ML-r2SCAN+rVV10 gives the Al(110)–1L WSSe (S side down) interface an unrelaxed work of separation W_sep of 0.6 J/m2.

ML-r2SCAN+rVV10 predicts that the Ti2CCl2–1L BiOCl interface has an unrelaxed work of separation W_sep of 0.2 J/m2.

ML-r2SCAN+rVV10 predicts that monolayer HfSe2 on VTe2 has an unrelaxed work of separation W_sep of 0.3 J/m2.

ML-r2SCAN+rVV10 gives the TaN(100)–1L α-In2Se3 (octahedral In down) interface an unrelaxed work of separation W_sep of 2.9 J/m2.

ML-r2SCAN+rVV10 predicts that monolayer PdSe2 on Rh(111) has an unrelaxed work of separation W_sep of 2.7 J/m2.

ML-r2SCAN+rVV10 predicts that the Ag(110)–1L Sb2Te3 interface has an unrelaxed work of separation W_sep of 0.9 J/m2.

ML-r2SCAN+rVV10 gives the 1T-TaS2–1L HfSe2 interface an unrelaxed work of separation W_sep of 0.3 J/m2.

ML-r2SCAN+rVV10 predicts that the Cu(100)–1L ZrSe2 interface has an unrelaxed work of separation W_sep of 1.1 J/m2.

ML-r2SCAN+rVV10 gives the Al(111)–1L α-In2Se3 (octahedral In down) interface an unrelaxed work of separation W_sep of 0.9 J/m2.

ML-r2SCAN+rVV10 predicts that monolayer InSe on Zn(0001) has an unrelaxed work of separation W_sep of 0.3 J/m2.

ML-r2SCAN+rVV10 predicts that monolayer ZrSe2 on Cu(110) has an unrelaxed work of separation W_sep of 1.1 J/m2.

ML-r2SCAN+rVV10 predicts that the Y(0001)–1L HfSe2 interface has an unrelaxed work of separation W_sep of 2.1 J/m2.